ML-r²SCAN gives rhombohedral AsCuO4Sb (R32, No. 155) an electronic dielectric constant of 4.73.

ML-HSE predicts that orthorhombic Ag2GeNiS4 (I222, No. 23) has an electronic dielectric constant of 6.91.

ML-r²SCAN predicts that monoclinic Hf3O10Se2Zr3 (P2_1/c, No. 14) has a clamped-ion permittivity ε∞ computed with the r2SCAN functional of 6.04.

ML-r²SCAN predicts that Ag4O(SO4) (I-4) has a clamped-ion permittivity ε∞ computed with the r2SCAN functional of 4.69.

ML-HSE predicts that NaCuO2 (P2) has an electronic dielectric constant of 4.62.

ML-r²SCAN gives Y4Nb2TeF16 (P21/c) an electronic dielectric constant of 3.28.

ML-HSE predicts that orthorhombic Cs2F4Pb (Pnma, No. 62) has an electronic dielectric constant of 2.48.

ML-HSE predicts that CaAs5O8 (P21/c) has an electronic dielectric constant of 3.41.